- Na2HfTeO6 in P1: ML-r2SCAN and HSE06 high-frequency dielectric constant 3.37
- TaO3 in C2/m: ML-r2SCAN+rVV10 and HSE06 high-frequency dielectric constant 3.96
- RbNaZrO3 in I4mm: ML-DFT-r2SCAN ε_elec from r2SCAN 3.18
- CaZrGe2O7 in C2: ML-DFT-r2SCAN high-frequency dielectric constant 3.43
- LiMg2InSe4 in Pmn2_1: ML-DFT-r2SCAN ε_elec from r2SCAN 4.69
- ScAl7In8As16 in Ibca: ML-DFT-r2SCAN ε_elec from r2SCAN 10.4
- Re22Ag2S28Cl13 in P-1: ML-DFT-HSE06 high-frequency dielectric constant 6.59
- GeIrTe in P2_1/c: ML-DFT-r2SCAN high-frequency dielectric constant 17.8